Estimated by a model fitted to DFT

rhenium diboride-structured ReB2(10−10) covered by CoAl(110) by ML-r2SCAN+rVV10 (remark: this method has passed no lab check, and failed one on pairs that react) → interfacial cleavage energy 4.5 J m⁻²
LaCu2(10-10)/SrUO4(01-12) interface by ML-r2SCAN+rVV10 (remark: this method failed a lab check: work of separation) → work of separation (WoS) 2.1 J m⁻²
monoclinic Ga2O3(100)/YCuO2(11-20) interface by ML-r2SCAN+rVV10 → work of separation (WoS) 1 J m⁻²
Ni3C(01-12)/NaH(100) interface by ML-r2SCAN+rVV10 (remark: this method failed a lab check: work of separation) → work of separation (WoS) 1.9 J m⁻²
Pnma SrY2O4(001) on P63mc CdBr2(0001) by ML-r2SCAN+rVV10 → work of separation (WoS) 0.4 J m⁻²
HfMo2(111)/CoSi(111) interface by ML-r2SCAN+rVV10 → work of separation (WoS) 4.9 J m⁻²
FeNi(100)/HfGe2(021) interface by ML-r2SCAN+rVV10 → work of separation (WoS) 3.4 J m⁻²
P63/mmc TiSe(10-10) on Pm-3n Mo3Ge(100) by ML-r2SCAN+rVV10 → work of separation (WoS) 2.6 J m⁻²
ZnF2(100)/MgO(100) interface by ML-r2SCAN+rVV10 → work of separation (WoS) 0.7 J m⁻²
SmSF(001)/ZnSnP2(100) interface by ML-r2SCAN+rVV10 → work of separation (WoS) 0.6 J m⁻²
Pmmn Cu3Al(001) on R-3m PdCoO2(0001) by ML-r2SCAN+rVV10 → work of separation (WoS) 4.8 J m⁻²
I-42d CuGaS2(110) on F-43m AlP(110) by ML-r2SCAN+rVV10 → work of separation (WoS) 1.8 J m⁻²